Rough figures, taken from calculations and perturbed at random

Within approximate r2SCAN, interstitial Ta atoms with charge +5 in ZnO (wurtzite) (remark: In r2SCAN a form with the displaced host atom further from the guest, or the host further rearranged, lies up to 0.8 eV below the lowest compact form) is found to have an activation energy for migration (within the (0 0 1) plane) of 1.2 eV.

Within approximate r2SCAN, interstitial Mg atoms carrying total charge +2 in Al2O3 (θ-phase) is found to have a long-range migration barrier (along [0 1 0]) of 0.4 eV.

S_N bound to a nearest-neighbour N vacancy carrying total charge +2 in BN (zinc-blende) was studied in approximate HSE06, where its kinetic barrier to long-range diffusion (in all three dimensions) equals 7.26 eV.

Mg in interstitial configuration in charge state +2 in wurtzite BeO was studied in approximate r2SCAN (remark: In r2SCAN a form with the displaced host atom further from the guest, or the host further rearranged, lies up to 0.2 eV below the lowest compact form), where its hopping barrier for long-range diffusion (within the (0 0 1) plane) equals 1.17 eV.

Ga atom at an interstitial site [+1] in SiGe, ordered as zinc blende (the real alloy is random) was studied in approximate r2SCAN, where its kinetic barrier to long-range diffusion (in all three dimensions) equals 1.62 eV.

Ar migration by the interstitial mechanism in TiO2 (space group P42/mnm) (rutile, charge 0) was studied in approximate r2SCAN (remark: In r2SCAN a form with the displaced host atom further from the guest, or the host further rearranged, lies up to 0.3 eV below the lowest compact form), where its kinetic barrier to long-range diffusion (along [0 0 1]) equals 1.01 eV.

Within approximate r2SCAN, interstitial P atoms, q = -1 in 4H-SiC is found to have a migration energy (within the (0 0 1) plane) of 1.55 eV.

Within approximate r2SCAN, interstitial Ar diffusion in Si (space group Fd-3m) (diamond-cubic, charge 0) is found to have an activation energy for migration (in all three dimensions) of 0.72 eV.

Within approximate HSE06, Sn(i)(+2) in Ga2O3 (space group C2/m) (β-phase) is found to have an activation energy for migration (along [0 1 0]) of 1.44 eV.

Ni interstitial with charge +1 in ZnTe (space group F-43m) (zinc-blende, unpaired electrons: 1) was studied in approximate r2SCAN (remark: By the program's test, r2SCAN's top is a crossing of two electronic states, and not a smooth saddle), where its energy barrier for diffusion (excluding formation) (in all three dimensions) equals 0.54 eV.

Within approximate r2SCAN, diffusing H interstitials carrying total charge -1 in bixbyite Y2O3 (remark: The lowest form's or the saddle's largest moves, in the smaller cell and then in HSE06, add up to over 0.8 Å, so HSE06's value is less sure) is found to have a migration barrier (in all three dimensions) of 1.9 eV.

The +4 state of diffusing Ti interstitials in monoclinic ZrO2 was studied in approximate r2SCAN, where its migration barrier (along [1 0 1]) equals 2.16 eV.

Interstitially diffusing In in the +3 charge state in GeO2 (α-quartz) was studied in approximate r2SCAN, where its kinetic barrier to long-range diffusion (along [0 0 1]) equals 0.76 eV.

As migration by the interstitial mechanism in HfSiO4 (space group I41/amd) (zircon-type, charge +3) was studied in approximate r2SCAN, where its long-range migration barrier (in all three dimensions) equals 1.28 eV.

Ru migration by the interstitial mechanism in GaN (space group P63mc) (wurtzite, charge +2) was studied in approximate r2SCAN (remark: At the highest saddle the closed shell isn't the lowest electronic state; If the spin changes on the way, to 2 unpaired electrons, the barrier in r2SCAN could be as low as 2.25 eV; If the spin changes on the way, to 2 unpaired electrons, the barrier in HSE06 could be as low as 2.46 eV), where its diffusion barrier (within the (0 0 1) plane) equals 3.24 eV.

Substitutional Ca on the La sublattice diffusing with a La vacancy in charge state -4 in La2O3 (space group P-3m1) (hexagonal) was studied in approximate r2SCAN (remark: The guest and the vacancy have formal charges of one sign, so they may repel, and be kept together only by the definition), where its kinetic barrier to long-range diffusion (within the (0 0 1) plane) equals 1.45 eV.

Cl on the O site paired with a O vacancy in the +3 charge state in SrTiO3 (space group I4/mcm) (tetragonal) was studied in approximate r2SCAN (remark: The guest and the vacancy have formal charges of one sign, so they may repel, and be kept together only by the definition), where its activation energy for migration (in all three dimensions) equals 0.31 eV.

In(Ti) diffusing via V(Ti) in rock-salt TiC was studied in approximate r2SCAN (remark: The search reached its limit of time before it had tried every likely hop, so a lower path is likelier than usual; The C atoms round a vacancy of Ti can bond to each other in many ways, of which a search meets only some), where its energy barrier for diffusion (excluding formation) (in all three dimensions) equals 5.58 eV.

Within approximate r2SCAN, Al-site Sc with an adjacent Al vacancy in charge state -3 in AlAs (zinc-blende) is found to have a hopping barrier for long-range diffusion (in all three dimensions) of 2.15 eV.

P_Ge bound to a nearest-neighbour Ge vacancy, q = -1 in Ge (diamond-cubic) was studied in approximate r2SCAN (remark: At the lowest form or the saddle a carrier is only weakly bound, and spreads over much of the supercell), where its long-range migration barrier (in all three dimensions) equals 0.81 eV.

Ti(Ni) diffusing via V(Ni) in NiSi (orthorhombic) was studied in approximate r2SCAN (remark: The lowest form has the vacancy as far from the guest as the definition allows, so they may repel, and be kept together only by the definition), where its rate-limiting migration barrier (along [0 1 0]) equals 2.24 eV.

The B interstitial in Cu (space group Fm-3m) (fcc) was studied in approximate r2SCAN, where its migration barrier (in all three dimensions) equals 1.05 eV.

Ga_int carrying total charge +1 in rock-salt MgO was studied in approximate HSE06, where its kinetic barrier to long-range diffusion (in all three dimensions) equals 1.76 eV.

Within approximate HSE06, N substituting O and migrating via a O vacancy, q = -1 in Sc2O3 (space group Ia-3) (bixbyite) is found to have a migration barrier (in all three dimensions) of 3.08 eV.